Estimates, from a fitted model

# ML-estimated heat of formation [eV/atom]
NbI4 = -0.53
Co0.69Cu0.31O = -1.14
K3S14Sb5 = -0.52
Re3P2O9 = -1.85
LiNdO2 = -3.11
KHCl2 (I4/mcm) = -1.52
CaH4O2Br2 (Pbcn) = -1.51
Cr23Al6 = -0.09
Na0.03AlBi0.97O3 = -2.34
WFeZr = -0.15
NbSmB4 = -0.77
NdAgF4 (P-6) = -3.25
AuSnZr (P-62m) = -0.61
Tc2Cl5N (P21/c) = -0.77
Mo4Cu = 0.09
TeN = 0.66
In2Ni3 = -0.22
SrTe4Pd2 (P21/m) = -0.71
TbHfMn3Cd = -0.18
BPb3 = 0.13
Sn0.985In0.015O2 = -1.99
Cd2As6 (P21/c) = -0.05
FeNa2I2O7 = -1.12
Bi2Se1.43Te1.57 = -0.22
EuSi3 = -0.44
La2Co = -0.10
PdNiF6 = -1.72
VSr5O6 (C2/m) = -2.95
LiAsH2O = -0.83
IF3 = -1.33
W7Hf = -0.05
Cd3Mn = 0.03